film of Er5Si3 on Si(111), with Y segregation / ML-r2SCAN with HSE06 band edges (remark: this method failed a lab check; 4f levels left out) / electron barrier: 0.26 eV
Ga0.8125Al0.1875N–In0.375Al0.1875Ga0.4375N heterointerface on ZnO(10−10) / ML-HSE06+SOC (remark: this method failed a lab check) / hole barrier from the first layer into the second: -0.22 eV
triclinic GaMgAgY3K3Se3S6 (space group P1), point defect F_{S} / an ML model of the study of a defect (r2SCAN, against HSE06's band edges, with one trapped carrier's self-interaction removed) (remark: further charges may be stable) / defect's formation energy in mid-gap, under the growth that favours it: 1.63 eV
tetragonal Al2AgSn (111) (space group P4/mmm) / ML-RPBE / adsorption energy of OH by RPBE: -0.75 eV
orthorhombic SnPd2Ba (space group Pnma) / ML-r2SCAN / resistivity at 300 K: 50 μΩ cm
orthorhombic Al4BaO7 (space group Pnma), point defect Mg_{Al} / ML-HSE06 (remark: further charges may be stable) / transition level above valence band (+1/0): 0.61 eV
GdScO3(100) [Pnma] on top of ZnSnAs2(110) [I-42d] / ML-r2SCAN+rVV10 with HSE06 band edges (remark: 4f levels left out) / valence offset (film less substrate): -2.90 eV
Na7Ga8In9 (space group P-3m1) / ML-r2SCAN / bulk modulus: 35.6 GPa
amorphous Si-Pb-B-O (cation ratio Si:Pb:B = 46:37:17) / ML-r2SCAN with HSE06's shift (remark: a learned potential made the glass; this method failed a lab check) / predicted Tauc gap: 4.26 eV
monoclinic Co2NaO4 (space group P2/m) / ML-r2SCAN / shear modulus: 53 GPa
tetragonal TaHfInO6 (space group P42nm), point defect As_{Hf} / an ML model of the study of a defect (r2SCAN, against HSE06's band edges) (remark: further charges may be stable) / defect's formation energy in mid-gap, under the growth that favours it: 0.85 eV
a-Y2Hf2O7/GaN interface / ML-r2SCAN with hybrid band edges (remark: a learned potential made the glass; this method failed a lab check) / electron barrier: 1.68 eV